orthorhombic Bi2GeO5(110) grown on orthorhombic SiSe2(010) / ML-r2SCAN+rVV10 (remark: this method failed a lab check) / work per unit area to separate the interface into two free surfaces: 0.21 J/m^2
cubic Y2C3(110) grown on tetragonal GeO2(100), coincidence cell 3 / ML-r2SCAN+rVV10 (remark: this method failed a lab check) / work per unit area to separate the interface into two free surfaces: 3.04 J/m^2
P21/m PbTi3O7(001) on R-3m RbHoSe2(11-20), fit 2 / ML-r2SCAN+rVV10 (remark: this method failed a lab check) / work per unit area to separate the interface into two free surfaces: 0.90 J/m^2
I-42m Zr3GeO8(101) on Ia-3 Y2O3(110) / ML-r2SCAN+rVV10 (remark: this method failed a lab check) / work per unit area to separate the interface into two free surfaces: 2.87 J/m^2
P63/mmc Zr(0001) on R-3m RbLaS2(10-11) / ML-r2SCAN+rVV10 (remark: this method failed a lab check) / work per unit area to separate the interface into two free surfaces: 1.12 J/m^2
P63/mmc Ti3Al(0001) on I41/amd YPO4(110), fit 2 / ML-r2SCAN+rVV10 (remark: this method failed a lab check) / work per unit area to separate the interface into two free surfaces: 1.54 J/m^2
P63/mmc CaIn2P2(10-10) on P63/mmc MoSe2(0001) / ML-r2SCAN+rVV10 (remark: this method failed a lab check) / work per unit area to separate the interface into two free surfaces: 0.33 J/m^2
rhombohedral CaSnF6(11-20) grown on cubic CaS(100), coincidence cell 2 / ML-r2SCAN+rVV10 (remark: this method failed a lab check) / work per unit area to separate the interface into two free surfaces: 0.65 J/m^2
P63mc BeO(11-20) on Cmcm Ca2Ta2O7(010) / ML-r2SCAN+rVV10 (remark: this method failed a lab check) / work per unit area to separate the interface into two free surfaces: 0.94 J/m^2
orthorhombic ScSi(111) grown on orthorhombic GdAlO3(001) / ML-r2SCAN+rVV10 (remark: this method failed a lab check) / work per unit area to separate the interface into two free surfaces: 1.65 J/m^2
I-42m Ag2BaGeS4(100) on C2/c Bi2Se3O10(100) / ML-r2SCAN+rVV10 (remark: this method failed a lab check) / work per unit area to separate the interface into two free surfaces: 0.49 J/m^2
cubic Mg2Sn(111) grown on tetragonal ZnSb2O6(100) / ML-r2SCAN+rVV10 (remark: this method failed a lab check) / work per unit area to separate the interface into two free surfaces: 1.98 J/m^2